Estimated by a model fitted to DFT

ML-estimated r2SCAN+rVV10 predicts that cubic LaPb3(100) on top of rhombohedral gallium fluoride (10-14) (remark: this method failed a lab check: work of separation) has a work of interfacial separation of 1.59 J/m^2.

ML-estimated r2SCAN+rVV10 predicts that hexagonal tungsten mononitride (10-10) on top of cubic TiW(100) [bcc (100)] has a work of interfacial separation of 3.74 J/m^2.

ML-estimated r2SCAN+rVV10 predicts that hexagonal copper(II) sulfide (0001) on top of orthorhombic SRO(100) has a work of interfacial separation of 1.54 J/m^2.

ML-estimated r2SCAN+rVV10 predicts that fcc cobalt(100) on top of cubic strontium telluride (100) (remark: this method failed a lab check: work of separation) has a work of interfacial separation of 1.15 J/m^2.

ML-estimated r2SCAN+rVV10 gives orthorhombic ruthenium diboride (001) on top of trigonal silica(01-11) (remark: this method failed a lab check: work of separation) a work of interfacial separation of 1.84 J/m^2.

ML-estimated r2SCAN+rVV10 gives hexagonal niobium diselenide (0001) on top of orthorhombic thallium fluoride (001) (remark: this method failed a lab check: work of separation) a work of interfacial separation of 0.37 J/m^2.

ML-estimated r2SCAN+rVV10 predicts that 4H silicon carbide (10-10) on top of rhombohedral ferric oxide (10-11) has a work of interfacial separation of 2.65 J/m^2.

ML-estimated r2SCAN+rVV10 predicts that tetragonal strontium disulfide (112) on top of tetragonal AgYTe2(100) has a work of interfacial separation of 0.42 J/m^2.

ML-estimated r2SCAN+rVV10 gives orthorhombic zirconium digermanide (010) on top of tantalum nitride (10-11) [P-62m] a work of interfacial separation of 2.94 J/m^2.

ML-estimated r2SCAN+rVV10 gives monoclinic tantalum diantimonide (001) on top of rhombohedral gallium oxide (10-11) (remark: this method failed a lab check: work of separation) a work of interfacial separation of 2.34 J/m^2.

ML-estimated r2SCAN+rVV10 predicts that loellingite iron diarsenide (101) on top of defect chalcopyrite zinc indium selenide (100) has a work of interfacial separation of 0.77 J/m^2.

ML-estimated r2SCAN+rVV10 gives cubic MgAg(110) on top of orthorhombic ZrPtGe(100) a work of interfacial separation of 2.44 J/m^2.